Machine-learning estimates, not calculations

When a Cu6Sn5(001) (C2/c)/ZrO2(001) (P42/nmc) stack is calculated with ML-predicted r²SCAN+rVV10 (remark: this method failed a lab check: work of separation), the work of separation per unit area is 0.79 J m-2. When a K2SO4(100) (Pnma)/K3P(10-10) (P63/mmc) stack is calculated with ML-predicted r²SCAN+rVV10, the work of separation per unit area is 0.57 J m-2. When P-62m TaN(10-10) on P3121 Se(10-10) is calculated with ML-predicted r²SCAN+rVV10 (remark: this method failed a lab check: work of separation), the work of separation per unit area is 2.69 J m-2. We ran ML-predicted r²SCAN+rVV10 on a WN(0001) (P-6m2)/SiO2(101) (P41212) stack (remark: this method failed a lab check: work of separation) and found that its work of separation per unit area is 2.79 J m-2. When a SrMoO4(001) (I41/a)/BaMoO4(112) (I41/a) stack is calculated with ML-predicted r²SCAN+rVV10, the work of separation per unit area is 0.89 J m-2. We ran ML-predicted r²SCAN+rVV10 on a TiGa3(101) (I4/mmm)/Au(111) (Fm-3m) stack and found that its work of separation per unit area is 2.69 J m-2. When a W(100) (Im-3m)/BaF2(111) (Fm-3m) stack is calculated with ML-predicted r²SCAN+rVV10 (remark: this method failed a lab check: work of separation), the work of separation per unit area is 1.13 J m-2. When a LaCuOS(102) (P4/nmm)/KMgF3(110) (Pm-3m) stack is calculated with ML-predicted r²SCAN+rVV10, the work of separation per unit area is 0.84 J m-2. When P63/mmc TaS2(0001) on Fm-3m Ni(110) is calculated with ML-predicted r²SCAN+rVV10, the work of separation per unit area is 2.18 J m-2. When a PdCoO2(01-15) (R-3m)/Co2MnGa(100) (Fm-3m) stack is calculated with ML-predicted r²SCAN+rVV10, the work of separation per unit area is 3.88 J m-2. We ran ML-predicted r²SCAN+rVV10 on a Cs2O(10-14) (R-3m)/RbLaS2(10-11) (R-3m) stack and found that its work of separation per unit area is 0.45 J m-2. We ran ML-predicted r²SCAN+rVV10 on a BeO(10-10) (P63mc)/SrSb2O6(11-20) (P-31m) stack and found that its work of separation per unit area is 1.1 J m-2. We ran ML-predicted r²SCAN+rVV10 on Fm-3m ScSe(100) on I-42m Cu2WS4(001) (remark: this method failed a lab check: work of separation) and found that its work of separation per unit area is 0.97 J m-2. When an YPd3(100) (Pm-3m)/MoP(10-10) (P-6m2) stack is calculated with ML-predicted r²SCAN+rVV10, the work of separation per unit area is 3.26 J m-2. We ran ML-predicted r²SCAN+rVV10 on I4/mmm NbGa3(101) on Cmcm TaB(111) and found that its work of separation per unit area is 3.81 J m-2. When a ZrS(001) (P4/nmm)/BaF2(111) (Fm-3m) stack is calculated with ML-predicted r²SCAN+rVV10 (remark: this method failed a lab check: work of separation), the work of separation per unit area is 0.78 J m-2. When a SrNbO3(100) (Pnma)/PtSn(10-10) (P63/mmc) stack is calculated with ML-predicted r²SCAN+rVV10, the work of separation per unit area is 1.65 J m-2. When Pm-3m TiTc(111) on P6/mmm FeSn(10-10) is calculated with ML-predicted r²SCAN+rVV10, the work of separation per unit area is 3.38 J m-2. When a Mg(10-10) (P63/mmc)/LaRu2(111) (Fd-3m) stack is calculated with ML-predicted r²SCAN+rVV10, the work of separation per unit area is 2.07 J m-2. When a Nb4N5(100) (I4/m)/CaZn2As2(0001) (P-3m1) stack is calculated with ML-predicted r²SCAN+rVV10 (remark: this method failed a lab check: work of separation), the work of separation per unit area is 1.52 J m-2. We ran ML-predicted r²SCAN+rVV10 on an IrO2(101) (P42/mnm)/Te2O5(10-1) (P21) stack (remark: this method failed a lab check: work of separation) and found that its work of separation per unit area is 2.19 J m-2. We ran ML-predicted r²SCAN+rVV10 on a Be(0001) (P63/mmc)/Nb4N5(100) (I4/m) stack and found that its work of separation per unit area is 2.54 J m-2. We ran ML-predicted r²SCAN+rVV10 on a Ti6Ge5(110) (Ibam)/Ni3C(01-12) (R-3c) stack and found that its work of separation per unit area is 4.27 J m-2. We ran ML-predicted r²SCAN+rVV10 on Fd-3m TiW(110) [bcc (110)] on Pm-3m FeNi3(111) and found that its work of separation per unit area is 5.35 J m-2.